Crystal  Symmetry  Case  Theory  Result
Fm-3m RbBr(100) on Fddd SrN6(011), fit 2  -  -  ML-r²SCAN+rVV10 with HSE06 band edges  valence band offset ΔE_v (positive if lower in SrN₆) -0.12 eV
Ga₃Co₉Ir₂  R3̄m  (202̄5)-oriented surface  ML-r²SCAN  workfunction 4.69 eV